Read every value below as a machine-learned estimate of what the stated method would give, not as a calculation or measurement. Some random noise has been added.

The ML-HSE06 data give the neutral complex binding energy for the Ru_Sc substitutional defect and the Bi_O substitutional defect on neighbouring sites in Sc2O3 as 1.98 eV.
The pair binding energy (neutral charge states, negative if unbound) obtained with ML-HSE06 for anatase TiO2 with a single In atom replacing Ti sitting right next to the Hf_Ti substitutional defect is 0.3 eV.
What does ML-HSE06 give for the binding energy (drop in energy from two distant neutral defects to one neutral pair) of the nearest-neighbour configuration of an interstitial Na atom and interstitial Ru in zinc-blende GaSb? 1.0 eV.
Question: For the Ba_Y substitutional defect directly beside one Au atom in place of a host Y atom in Y2O3 (remark: all defects neutral), what is the pair binding energy in ML-HSE06? Answer: about 0.50 eV.
